Calculated results with some random noise added

## monoclinic hafnium oxide, C_O-Sn_Hf pair
approximate HSE06 results
E_b (C_O′′ + Sn_Hf× ⇌ (C_O-Sn_Hf)′′, positive = bound): 1.13 eV

## baddeleyite (zirconia), La_Zr-Si_Zr pair
approximate HSE06 results
E_b (neutral pair from neutral constituents, positive = bound): 0.79 eV

## diamond cubic silicon (space group Fd3̄m), Mnᵢ
approximate HSE06 results
(+1/0) CTL below the CBM: 0.21 eV